Output of a DFT surrogate for known or invented materials

With ML-r²SCAN, we obtain for the (100) surface of AgHg2PO4 (space group Pbam) an ionization energy of 6.4 eV. Calculations on Si$_2$CS$_2$ (space group #143) with ML-r2SCAN+rVV10 yield an estimated band gap of 1.9 eV. With an ML model of a dielectric-dependent hybrid+SOC, we obtain for a K$_{0.5}$Na$_{0.5}$TaO$_3$/LaSc$_{0.25}$In$_{0.75}$O$_3$ heterostructure grown on SrTiO$_3$(001) (remark: this method failed a lab check) an electron barrier from the first layer into the second of 2.0 eV. Calculations on the amorphous SiO$_2$/HfO$_2$ interface modified by an oxide layer of 50 at.% Po and 50 at.% Zr on a cation basis with ML-r²SCAN (remark: a learned potential made the glass; this method failed a lab check; the HfO2 is largely crystalline) yield a threshold shift of -0.68 V. Calculations on non-crystalline W$_{0.8}$Ta$_{0.2}$O$_x$ with ML-r2SCAN with HSE06's shift (remark: a learned potential made the glass; this method failed a lab check) yield an estimated Tauc gap of 4.0 eV. With ML-r²SCAN, we obtain for a dilute Ta solute in Nb (space group Im-3m) a heat of solution from its element of 0.0 eV. With ML-r2SCAN+rVV10, we obtain for Ba5IrBr5 (space group C2/m) an estimated band gap of 0.0 eV. Calculations on Na2SeS3 (space group Cc) with ML-r²SCAN yield a shear modulus of 10 GPa. Calculations on paired Tc-on-La and La-on-Tc antisites in La$_2$UTc$_2$ (space group #127) (charge: 0) with ML-r2SCAN+rVV10 yield an energy to exchange two nearby atoms of 2.7 eV. Calculations on NbNi3 on AlGaSb2(001) with ML-r2SCAN with HSE06 band edges (remark: this method failed a lab check) yield an electron barrier of 0.5 eV. With ML-r2SCAN+rVV10, we obtain for the (100) surface of SrAgSb2 (space group P4/nmm) a surface energy of 0.7 J/m2. Calculations on chromium monoboride on a β-Ga$_2$O$_3$ (001) substrate with ML-r²SCAN yield an interface energy of 2.7 J/m². With an ML model of the study of adsorption in HSE06+D4 (starting from r2SCAN's structures), we obtain for the (210) surface of BaPtIn (space group Pnma) an adsorption energy of O by HSE06+D4 of -0.3 eV. Calculations on non-crystalline Te$_{0.56}$S$_{0.2}$Sb$_{0.13}$Ga$_{0.11}$ with ML-r2SCAN+D3 (remark: a learned potential made the glass) yield a formation energy of -0.1 eV/atom. With ML-HSE06+SOC, we obtain for a ZnCdSe (Zn fraction 0.375)/InAlAs (In fraction 0.8125) heterostructure grown on InSb(001) (remark: this method failed a lab check) an electron barrier from the first layer into the second of -0.3 eV. With ML-r²SCAN, we obtain for the AcHg$_2$Sn (111) surface (space group #225) an adsorption energy of H2O by r2SCAN of -0.7 eV.